Crystal; Symmetry; Case; Method; Lattice heat diffusivity [mm²/s]
MgMnO2; Fd-3m; at 300 K; ML-r²SCAN+U; 4.5
SrOsO2S; Cmcm; at 300 K; ML-r2SCAN; 4.4